Predictions of a model fitted to DFT.

formula; space group; system; theory; remark; result
CoNi3As8; R-3; -; ML-r2SCAN meta-GGA; -; shear modulus 82 GPa
PrZnBi₄AsO₇; No. 14; at 300 kelvin; ML-r2SCAN meta-GGA; -; isotopically pure lattice thermal conductivity 1.35 W/(m K)
ML PdS₂ on a RuAl(110) electrode; -; -; ML-r2SCAN+rVV10 with HSE06 band edges; this method failed a lab check; electron barrier 0.83 eV
Aea2 Si₂CN₄(100) grown on I4₁/a BaAu₂O₄(112); -; -; ML-r2SCAN+rVV10 with HSE06 band edges; -; valence offset (film less substrate) 0.00 eV
amorphous Si57Al37Sr6 oxynitride with 28% N; -; -; an ML model of a learned potential; -; density 2.83 g/cm³
Zn₂GeO₄ (zinc germanate); No. 123; at 300 kelvin; ML-r2SCAN meta-GGA; -; isotopically pure lattice thermal conductivity 12.1 W/(m K)
Al₆Zn₁₀Ga₂Pt; No. 6; (001) surface; ML-r2SCAN meta-GGA; -; work function 4.33 eV
Y₅Cr₂C₇; No. 65; -; ML-r2SCAN meta-GGA; -; shear modulus 75 GPa
Mg₂HgZn₂S₅; No. 2; -; ML-r2SCAN and PBEsol+U; -; static dielectric constant 9.9
Li₇PS₆; No. 198; Li vacancy; ML-r2SCAN with HSE06 band edges; further charges may be stable; transition level above valence band (0/-1) 1.05 eV
Lu2Ca3Ge5; Cmcm; -; ML-r2SCAN meta-GGA; -; bulk modulus 63 GPa
In3GaSb4; P-43m; interstitial Al; an ML model of the study of a defect (r2SCAN+rVV10, against HSE06's band edges); further charges may be stable; defect's formation energy in mid-gap, under the growth that favours it 1.80 eV
AlSi in contact with amorphous ZrO₂, interfacial oxygen 2 nm⁻²; -; -; ML-r2SCAN meta-GGA; "a learned potential made the glass; this method failed a lab check"; effective work function 3.65 eV
MgCd₇Te₈; No. 216; -; ML-HSEsol; -; electronic permittivity 6.82
crystalline Mg₃Au in contact with amorphous ZrO₂, interfacial oxygen 7 nm⁻²; -; -; ML-r2SCAN meta-GGA; "a learned potential made the glass; this method failed a lab check"; effective work function 3.58 eV
Fd3̄m Si(111) grown on Pm3̄m SrTiO₃(100); -; -; ML-r2SCAN+rVV10 with HSE06 band edges; -; valence offset (film less substrate) 2.58 eV